Neural-network predictions for possibly hypothetical materials.

| Formula | Space group | Theory | Remark | Result |
|---|---|---|---|---|
| K₆PtAs₂ | R-3m, rhombohedral | ML-r2SCAN+rVV10 | - | incompressibility 18 GPa |
| SrMg₂N₂(0001) [P-3m1] covered by Ag₃Sn(100) [Pmmn] | - | ML-r2SCAN+rVV10 with HSE06 band edges | this method failed a lab check | n-type Schottky barrier height 2.0 eV |